Formula, Symmetry, Case, Method, Remark, Result
Ni5Al3Ge2, Cmcm, "neutral Al vacancy, Al-rich", ML-r2SCAN, -, ΔE_f 2.39 eV
InPO3, P-421c, "P migration by the vacancy mechanism, charge: 2, path: the easiest", ML-r2SCAN on a learned potential's paths, -, migration energy ΔE_m 1.60 eV
two-layer CoNiTe4 slab, -, -, ML-r2SCAN+rVV10, this method failed a lab check, W_sep 0.713 J m-2
non-crystalline Ni–Si (76 at.% Ni and 24 at.% Si), -, -, ML-r2SCAN, a learned potential made the glass; the modulus is about 15% above a fully relaxed glass's, Young's modulus E 129 GPa
ZrSc3O5N, "P-3m1, #164", -, ML-HSE06, -, high-frequency dielectric constant 4.88
Fe32O35, "P1, #1", -, ML-HSE06, -, predicted energy gap 1.51 eV
SrSiLaOx glass (Sr:Si:La = 56:32:12), -, -, ML-r2SCAN, a learned potential made the glass, energy of formation per atom -3.23 eV atom⁻¹
Zn2Nd5NaTe2Se8, "P-1, #2", -, ML-HSE06, 4f levels left out, predicted energy gap 1.79 eV
K3Al4Te8, P63/mmc, -, ML-r2SCAN+rVV10, -, predicted energy gap 0.40 eV
a-Zn0.8Ge0.2O1.2 on top of 4H-SiC, -, -, ML-r2SCAN with hybrid band edges, a learned potential made the glass; this method failed a lab check, electron tunneling barrier -1.39 eV
Sr2YAgBi2Se5S2, Pm, -, ML-r2SCAN, without LO-TO splitting, ω_max(Γ) 263 cm^-1
two-layer Th3Te2 slab, -, -, ML-r2SCAN+rVV10, this method failed a lab check, W_sep 0.413 J m-2